Output of a DFT surrogate for materials that may not exist (not calculations)

ordered Mg$_{0.25}$Cd$_{0.75}$S (P$\bar{4}$3m) | ML-r2SCAN+rVV10, quasi-harmonic to first order | average linear CTE at room temperature (r2SCAN) 4 ppm/°C
hexagonal pentatitanium trisilicide, neutral vacancy on the Si sublattice, μ_Si at the Si-rich limit | ML-r2SCAN | E$_f$ 4.1 eV
crystalline Al$_3$V on an a-Al$_2$O$_3$ substrate, with 4.5 interfacial O atoms per nm² | ML-r2SCAN (remark: a learned potential made the glass) | rigid work of separation 1.8 J m⁻²
Al$_2$CS (P$\bar{4}$m2), F dopant on a S site, Δμ at the growth limit of lowest defect ΔH$_f$ | ML-r2SCAN with HSE06 band edges (remark: further charges may be stable) | midgap formation energy 0.3 eV
BeAsP (P1) | ML-r2SCAN | incompressibility 85 GPa
Tl$_3$Ge$_2$Br$_7$ (P2$_1$/c), (100) surface plane | ML-r2SCAN+rVV10 | ionization energy 5.8 eV
V$_3$Sn (100)/GdGaO$_3$ (100) interface | ML-r2SCAN+rVV10 (remark: this method failed a lab check) | work of separation per unit area 2.5 J m⁻²
amorphous Hf83Lu10Si7 oxide | ML-r2SCAN+rVV10 (remark: a learned potential made the glass) | mass density 9.0 g/cm³
LaSnSe (P4/nmm), (110) surface plane | ML-r2SCAN+rVV10 | surface energy per unit area 0.7 J m⁻²
silicon diarsenide (Pbam), N dopant on an As site, Δμ at the growth limit of lowest defect ΔH$_f$ | ML-r2SCAN+rVV10 with HSE06 band edges (remark: further charges may be stable) | midgap formation energy 1.6 eV
SrPtGe$_2$ (Immm) | ML-r2SCAN | estimated band gap E$_g$ 0.0 eV
ReOCl (R$\bar{3}$m) | ML-r2SCAN+rVV10 | effective hole mass 7 m_e
glassy Hf$_{0.64}$Al$_{0.28}$Si$_{0.05}$Zr$_{0.03}$O$_{1.86}$ | ML-r2SCAN+rVV10 (remark: a learned potential made the glass) | mass density 7.6 g/cm³
In$_{0.4375}$Ga$_{0.5625}$As$_{0.1875}$P$_{0.8125}$–In$_{0.1875}$Al$_{0.8125}$As$_{0.75}$Sb$_{0.25}$ heterointerface, coherently strained to (001)-oriented Ge | ML-HSE06 + spin-orbit coupling (remark: this method failed a lab check) | conduction band offset (In$_{0.1875}$Al$_{0.8125}$As$_{0.75}$Sb$_{0.25}$ relative to In$_{0.4375}$Ga$_{0.5625}$As$_{0.1875}$P$_{0.8125}$) 0.1 eV
Er/ZnO (000$\bar{1}$) metal-semiconductor junction | ML-r2SCAN with HSE06 band edges (remark: this method failed a lab check; 4f levels left out) | n-type Schottky barrier height -0.1 eV
Ti$_5$Ir$_6$Cu (Immm) | ML-r2SCAN | incompressibility 246 GPa